Provenance: each value below was estimated by a machine-learned model emulating the named method, and none was calculated or measured. Some random noise has been added.

Based on ML-estimated HSE06, the defect-defect binding energy for Fe at an interstitial site as a nearest neighbour of substitutional Br on the Ge site in germanium (remark: all defects neutral) is estimated at about 1.7 eV.
The value we adopt for the ML-estimated HSE06 pair binding energy (neutral charge states, negative if unbound) of a defect pair in silicon with H on a host lattice site next to a single Ba atom replacing Si is 3.3 eV.
Modelling the Ir(111)/B-type pentoxide-type Ta2O5(111) interface with 2.0e14 atoms/cm² of N (remark: this method failed a lab check: a work of adhesion's change between two substrates) with ML-estimated r2SCAN+rVV10, one finds that the relaxed separation work is 1.3 J/m2.
For a system consisting of the Nb_i defect at the boundary between Ge(001) and a film of RhSi (remark: an idealized interface), the ML-estimated r2SCAN segregation energy (negative when the best interface site is more stable than a site inside the semiconductor) is -2.5 eV.
With the ML-estimated HSE06 functional, the defect-defect binding energy for a defect pair in tetragonal SrTiO3 with an extra Au atom between lattice sites next to an extra Hf atom between lattice sites (remark: all defects neutral) works out to 1.12 eV.
For the first-neighbour pair formed by an interstitial vanadium atom and Br substituting for S in ZnS (F-43m), we find the ML-estimated HSE06 binding energy (cost of moving the two defects far apart, all species neutral) to be about 0.12 eV.
Going by ML-estimated HSE06, the pairwise binding energy for Ti at a site normally held by Ge paired with one W atom in an interstitial position at nearest-neighbour distance in Ge (Fd-3m) (remark: all defects neutral) should be 1.8 eV.
What does ML-estimated HSE06 give for the cumulative binding energy of a monovacancy with three Se and one Bi substituted in its first shell in germanium (remark: all defects neutral)? 8.02 eV.
Within ML-estimated HSE06, the defect-defect binding energy for the first-neighbour pair formed by an interstitial Cu atom and the Cr interstitial in germanium (remark: all defects neutral) comes to 0.36 eV.
